Estimates, from a fitted model

For each compound: ML-estimated average volume per atom [Å³]; ML-estimated hardness [GPa]; ML-estimated total thermal conductivity [W/(m K)]; ML-estimated bulk modulus B [GPa]; ML-estimated formation enthalpy [eV atom⁻¹]
KVI3 = 36, 0.78, 0.78, 16.5, -1.17
Ag$_2$CeN$_2$ (silver cerium nitride) (P$\bar{3}$m1, #164) = 14.9, 4.19, 3.2, 118, -0.51
Li$_4$PH = 12.5, 2.78, 3.2, 31.4, -0.60
(NH4)2RuCl6 = 13.9, 1.21, 1.7, 14.9, -0.65
B$_3$TeH$_2$SeO$_8$ = 11.2, 4.88, 2.1, 35.3, -1.66
SnH$_6$C$_2$Se = 13.8, 1.25, 2.4, 8.6, -0.06
O$_5$H$_5$Sn$_9$ (P$\bar{1}$, #2) = 17.7, 2.15, 11, 28.2, -0.67
BaSnS$_3$ (barium tin sulfide) = 25, 2.19, 1.0, 53, -1.36